Estimates for ideal, clean interfaces

crystal & theory & remark & work of interfacial separation [J m⁻²] \\
\hline
orthorhombic Zr$_{2}$Se(010)/cubic CsPbF$_{3}$(100) stack & estimated r²SCAN+rVV10 & this method failed a lab check: work of separation & 1.1 \\
body-centered cubic Ta(100)/ε-GaSe(0001) stack & estimated r²SCAN+rVV10 & this method failed a lab check: work of separation & 2.25 \\
tetragonal HfH$_{2}$(101)/cubic LaSn$_{3}$(110) stack & estimated r²SCAN+rVV10 & - & 1.58 \\
cubic ZnGa$_{2}$O$_{4}$(111)/hexagonal ZnO(0001)A stack & estimated r²SCAN+rVV10 & - & 3.1 \\
cubic YMg(110)/cubic ZnS(110) stack & estimated r²SCAN+rVV10 & this method failed a lab check: work of separation & 2.01 \\
P213 CoSi(110) on Cmcm TaB(010) & estimated r²SCAN+rVV10 & - & 4.65 \\
P-3m1 Ni2In3(0001) on Pm-3m ErMg(111) & estimated r²SCAN+rVV10 & - & 2.78 \\
orthorhombic CoGe$_{2}$(110)/tetragonal GeO$_{2}$(110) stack & estimated r²SCAN+rVV10 & this method failed a lab check: work of separation & 1.4 \\